Machine-learning estimates, not calculations

Compound	Functional	Work of separation [J m⁻²]
Pm-3m Cu3Au(100) on P63/mmc NiSb(10-11)	estimated r²SCAN+rVV10	2.83
L12 Ni3Si(110) on top of C49 ZrSi2(021)	estimated r²SCAN+rVV10	4.3